In place of calculations or measurements, all entries below give a machine-learned model's estimate of what the named method would yield. Some random noise has been added.

This section concerns the Ga4V complex in Si with interstitial C attached (remark: all defects neutral), whose incremental interstitial binding energy in ML-estimated HSE06 is 3.91 eV.
What does ML-estimated HSE06 give for the total binding energy (fully separated minus clustered, neutral charge states throughout) of the Sb4V cluster in Si (Fd-3m)? 6.4 eV.
For a system consisting of a complex of one vacancy and one Se and three As on adjoining lattice sites in Ge (Fd-3m), the ML-estimated HSE06 cluster binding energy (isolated neutral vacancy and dopants minus the neutral cluster) is 6.8 eV.
We report the ML-estimated HSE06 binding energy of the added interstitial for the F interstitial held at a complex of one vacancy and two Zn on adjoining lattice sites in Si (remark: all defects neutral) as 2.86 eV.
Modelling the Pt_Si substitutional defect and a vacancy on the Si sublattice side by side in SiGe (remark: all defects neutral) with ML-estimated HSE06, one finds that the pair binding energy is 2.40 eV.
